At the ML-r2SCAN+rVV10 with HSE06 band edges level, a vacancy on the Zn sublattice (V(Zn)) in BeSe2Zn [I-42d, #122] (at the chemical potential limit most favorable to the defect) (remark: further charges may be stable) shows a formation energy (E_F = E_g/2) of 0.21 eV.